These calculated values have been blurred a little, so none is exact

Calculations on substitutional As on the N site next to Ge at a site normally held by Ga in alpha-GaN with approximate HSE06 yield a binding energy (Fermi level at the valence band's top) of -0.18 eV. With approximate HSE06, we obtain for a Cl atom occupying an O site next to Mg replacing a Zr atom in baddeleyite (ZrO2) a binding energy (positive if they attract) (between neutral defects) of 4.87 eV. Calculations on a single Zr atom replacing Al immediately neighbouring N at a site normally held by O in α-Al2O3 with approximate HSE06 yield a depth of the +2/+1 level below the CBM of 7.04 eV.